compound  symmetry  functional  ħω_p [eV]
Hf7Ga9Co7Sn7Ir9  P21/m  ML-r²SCAN  1.84
orthorhombic CuPdY  Cmcm, #63  ML-r²SCAN  4.46
CaZr4Ni16Rh3  P1  ML-r²SCAN  2.35
tetragonal In$_{5}$NiGd  P4/mmm, #123  ML-r²SCAN  4.72
monoclinic ordered Cu$_{5}$TeSe$_{4.5}$S$_{1.5}$  C2/m, #12  ML-r²SCAN  2.16
Ba4Ti6Co10Ag2Au5  P4/mmm  ML-r²SCAN  2.50
Fe2AuIn3  Cm  ML-r²SCAN  3.49
orthorhombic Pd$_{8}$IrSn$_{2}$Ag$_{2}$Mg$_{4}$  Cmm2, #35  ML-r²SCAN  4.47
Sr2MnGa  Amm2  ML-r²SCAN  2.41
orthorhombic Er$_{3}$Ti$_{10}$V$_{2}$Ge$_{3}$Ru$_{3}$  Pnma, #62  ML-r²SCAN  1.57
TiCu6Zn5  Cmmm  ML-r²SCAN  4.15
monoclinic SnAu$_{6}$Cu$_{2}$  C2/m, #12  ML-r²SCAN  6.65
trigonal AuCoCuSe$_{3}$  P$\bar{3}$m1, #164  ML-r²SCAN+rVV10  2.08
MgAuSi2Al  I-4m2  ML-r²SCAN  4.11
Pd5AgAs  P4/mmm  ML-r²SCAN  5.13
monoclinic Cu$_{2}$Ga$_{6}$MgLi  C2, #5  ML-r²SCAN  5.50
monoclinic Ag$_{2}$SbGa$_{6}$  C2/m, #12  ML-r²SCAN  6.00
monoclinic Hf$_{9}$Ni$_{3}$La$_{2}$  C2/c, #15  ML-r²SCAN  1.91
monoclinic TiU$_{2}$C$_{2}$  Pm, #6  ML-r²SCAN  2.06
orthorhombic RhHf$_{3}$Si$_{3}$  Cmcm, #63  ML-r²SCAN  3.02
tetragonal NiCoLa$_{2}$N  P4/mmm, #123  ML-r²SCAN  2.96
orthorhombic Al$_{4}$Rh$_{2}$MgSc  Amm2, #38  ML-r²SCAN  4.54
tetragonal Al$_{6}$IrCa  P4/mmm, #123  ML-r²SCAN  5.21
LaPd6Pt20Rh6  P-31m  ML-r²SCAN  4.02
Ca4HfSb4P2Pt2  P21/m  ML-r²SCAN  3.06
rhombohedral Pd$_{3}$Ge$_{4}$  R$\bar{3}$m, #166  ML-r²SCAN  6.32
Ba2Pd3As  Pmm2  ML-r²SCAN  2.91
AlZn3Fe12Pd3Pt7  P63mc  ML-r²SCAN  4.00
monoclinic YbMnO$_{4}$  P2/m, #10  ML-r²SCAN+rVV10  0.81
monoclinic GaCu$_{3}$Ca$_{4}$  Pm, #6  ML-r²SCAN  3.49
orthorhombic Ba$_{2}$Sr$_{2}$Mn$_{2}$Zn$_{3}$Si$_{8}$Ni$_{3}$  Pmm2, #25  ML-r²SCAN  2.88
rhombohedral Cr$_{3}$TiEuAs$_{5}$  R3m, #160  ML-r²SCAN  1.82